Calculated results with some random noise added

compound  symmetry  system  theory  result
4H-SiC  -  O at a site normally held by C adjacent to Ti substituting for Si  approximate HSE06  binding energy (positive if they attract) (Fermi level at the conduction band's bottom) 1.76 eV
HfO2  Pca21  nearest-neighbor pair of yttrium on the hafnium site and strontium on the hafnium site  approximate HSE06  0/-1 thermodynamic level (from VBM) 1.36 eV